We used a machine-learned model to estimate what the named method would give for every value below; these are not calculations or measurements. Some random noise has been added.

Based on ML-estimated HSE06, the binding energy (separated minus paired, all defects neutral) for a pair of adjacent defects in polar orthorhombic HfO2 comprising Cd at a site normally held by Hf and Cd at a site normally held by Hf is estimated at about -0.68 eV.
We consider Sb at a site normally held by S with a single W atom replacing Zn as its nearest neighbour in ZnS (F-43m) (remark: all defects neutral), for which the ML-estimated HSE06 defect-pair binding energy is 3.46 eV.
In the ML-estimated HSE06 description of the Ag-on-Si substitution directly beside Al substituting for Si in ZrSiO4 (I41/amd), the neutral-pair binding energy is about 0.65 eV.
Within ML-estimated HSE06, the defect-defect binding energy for a pair of adjacent defects in bulk 2H-MoS2 comprising one H atom in place of a host S atom and the Hf interstitial (remark: all defects neutral) comes to 1.6 eV.
For a defect pair in zinc-blende GaSb with a vacancy left by a missing Sb atom next to B at a site normally held by Ga, ML-estimated HSE06 gives the binding energy (neutral pair relative to its separate neutral parts, positive if bound) as 0.5 eV.
The predicted neutral-pair binding energy (positive when the pair is more stable than its separate neutral parts) for a single As atom replacing O directly beside one Cd atom in place of a host Al atom in θ-Al2O3, using ML-estimated HSE06, is 1.6 eV.
For the complex binding energy (sum of the two neutral formation energies minus that of the neutral pair) of a single Li interstitial and the H interstitial on neighbouring sites in zinc-blende InP, ML-estimated HSE06 yields 0.9 eV.
Result for a pair of adjacent defects in hafnon, HfSiO4 comprising Na on the Si sublattice and interstitial Ru (remark: all defects neutral), ML-estimated HSE06 level, defect-defect binding energy: about 7.9 eV.
Within the ML-estimated HSE06 approximation, the binding energy (drop in energy from two distant neutral defects to one neutral pair) for bixbyite In2O3 in which a vacancy on the In sublattice has captured the Ru interstitial takes the value 8.2 eV.
ML-estimated HSE06 | Br occupying one O site paired with Se on the O sublattice at nearest-neighbour distance in β-Ga2O3 (remark: all defects neutral) | pair binding energy | about -0.9 eV
The ML-estimated HSE06 value of the binding energy (separated minus paired, all defects neutral) for the nearest-neighbour configuration of Bi substituting for O and a single Ti atom replacing Hf in hafnon, HfSiO4 is 1.5 eV.
Within ML-estimated HSE06, the binding energy (energy released when two neutral defects form a neutral pair) for the nearest-neighbour pair of vanadium at an interstitial site and an extra Fe atom between lattice sites in monoclinic ZrO2 comes to about 0.2 eV.
We consider bulk 2H-WS2 containing the V_S defect and In occupying one W site as nearest neighbours, for which the ML-estimated HSE06 neutral-pair binding energy (positive when the pair is more stable than its separate neutral parts) is 1.5 eV.
With ML-estimated HSE06, the binding energy (separated minus paired, all defects neutral) for monolayer WS2 with C occupying one S site sitting right next to F on the S sublattice is 1.7 eV.
